Surrogate-model predictions for materials that may not exist

formula; space group; method; bulk modulus (K) [GPa]
SnPdLu; P-6m2, hexagonal; ML-r²SCAN; 100
Y6La3Sr9Se20; Pmmn, orthorhombic; ML-r2SCAN+rVV10; 57